{"compound": "orthorhombic AlAs4GaHgMo", "space_group": "P222, No. 16", "system": "(011) face", "method": "ML-DFT-r2SCAN", "surface energy [J/m2]": 0.66}
{"compound": "monoclinic F5NiSr", "space_group": "P21/c, No. 14", "system": "(100) face", "method": "ML-DFT-r2SCAN", "surface energy [J/m2]": 0.41}
{"compound": "rhombohedral Na5Se8Zr3", "space_group": "R-3m, No. 166", "system": "(0001) face", "method": "ML-r2SCAN+rVV10", "surface energy [J/m2]": 0.58}
{"compound": "trigonal GeRh2Ru6Sb2Ti5", "space_group": "P-3m1, No. 164", "system": "(10-12) face", "method": "ML-DFT-r2SCAN", "surface energy [J/m2]": 2.05}
{"compound": "orthorhombic AlB4C4Li", "space_group": "Cmce, No. 64", "system": "(130) face", "method": "ML-DFT-r2SCAN", "surface energy [J/m2]": 1.87}
{"compound": "CdZnSe2", "space_group": "Pna21", "system": "(210) surface", "method": "ML-r2SCAN+rVV10", "surface energy [J/m2]": 0.47}
{"compound": "tetragonal CCoEr", "space_group": "P42/mmc, No. 131", "system": "(102) face", "method": "ML-DFT-r2SCAN", "surface energy [J/m2]": 2.00}
{"compound": "tetragonal InN7Y7", "space_group": "P4/mmm, No. 123", "system": "(102) face", "method": "ML-DFT-r2SCAN", "surface energy [J/m2]": 1.11}